Surrogate-model predictions for known or invented materials (not calculations)

[ML-r²SCAN+D3] amorphous silicon-arsenic-sulfur (13 at.% Si, 47 at.% As and 40 at.% S) (remark: a learned potential made the glass): per-atom formation energy = -0.2 eV atom⁻¹
[ML-r²SCAN] amorphous Si25.3Mg9.9Ti1.5O63.4 (remark: a learned potential made the glass): per-atom formation energy = -2.9 eV atom⁻¹
[ML-r²SCAN+D3] amorphous arsenic-antimony-sulfur (40 at.% As, 7 at.% Sb and 53 at.% S) (remark: a learned potential made the glass): per-atom formation energy = -0.1 eV atom⁻¹
[ML-r²SCAN+D3] amorphous germanium-arsenic-tellurium-selenium (14 at.% Ge, 34 at.% As, 9 at.% Te and 43 at.% Se) (remark: a learned potential made the glass): per-atom formation energy = 0.0 eV atom⁻¹